Machine-learning estimates, not calculations

ZB GaAs, As replacing a Ga atom next to a Li atom at an interstitial site | estimated HSE06 | binding energy (positive if they attract) (As_Ga(+2) + Li_i(+1) → As_Ga–Li_i(+3)): -0.71 eV
β-Ga2O3 (space group C2/m), Ti occupying one Ga site next to one Ti atom in place of a host Ga atom | surrogate HSE06 | binding energy (positive if they attract) (between neutral defects): 0 eV
alpha-quartz GeO2 (space group P3121), Se_O-Y_Ge pair | surrogate HSE06 | charge-conserving binding energy for Se_O(0) + Y_Ge(-1) → Se_O–Y_Ge(-1): 0.22 eV
rutile SnO2, I_O-Li_i pair | ML-estimated HSE06 | binding energy in the neutral charge state: -0.12 eV
B4 ZnO, vacant O site beside Hf on the Zn site | surrogate HSE06 | complex binding energy with E_F at the valence band's top: -1.88 eV
HfZrO4 (space group Pc), vacancy of Hf next to a vacancy of Zr, an ordered alloy | ML-HSE06 | charge-conserving binding energy for v_Hf(0) + v_Zr(0) → v_Hf–v_Zr(0): 1.33 eV
4H-SiC (space group P63mc), complex of Bi substituting for C and a Cl interstitial | estimated HSE06 | binding energy (positive if they attract) (Bi_C(+1) + Cl_i(-1) → Bi_C–Cl_i(0)): 0.99 eV
monoclinic ZrO2, nearest-neighbour configuration of substitutional Ca on the Zr site and a single Cr interstitial | estimated HSE06 | binding energy of the neutral pair: 5.47 eV
C (space group Fd-3m), V_C-F_i pair | ML-estimated HSE06 | binding energy (positive if they attract) (between neutral defects): 5.77 eV
zinc-blende InP, Hf on In's site next to P on In's site | ML-HSE06 | binding energy with pair and constituents neutral: 0.27 eV
germanium, nearest-neighbor pair of Zn replacing a Ge atom and Si in place of one Ge atom | surrogate HSE06 | binding energy evaluated at the conduction band's bottom: -0.05 eV
β-Si3N4, aluminum substituting for silicon beside silver at a silicon site | estimated HSE06 | energy released by the reaction Ag_Si(-1) + Al_Si(-1) → Ag_Si–Al_Si(-2): -0.24 eV
monoclinic HfO2 (space group P21/c), As on O's site next to Nb on Hf's site | ML-predicted HSE06 | binding energy (positive if they attract) (As_O(+3) + Nb_Hf(+1) → As_O–Nb_Hf(+4)): -0.16 eV
rhombohedral perovskite LaAlO3, interstitial F adjacent to Be occupying one Al site | ML-HSE06 | complex binding energy with E_F at mid-gap: 0.13 eV
hexagonal La2O3 (space group P-3m1), interstitial C next to interstitial C | ML-HSE06 | binding energy (Fermi level at the conduction band's bottom): 0.43 eV
2H-MoS2, complex of substitutional Mg on the Mo sublattice and Re on the Mo site | estimated HSE06 | fixed-charge binding energy (q = -2): 1.09 eV